Properties predicted by machine learning for real and hypothetical materials (not simulated directly):

Task: estimate the ML-hybrid DFT (HSE06) result for Cu₁₂Mo₃AsS₁₆ (Amm2, No. 38).
Answer: estimated bandgap energy 0.00 eV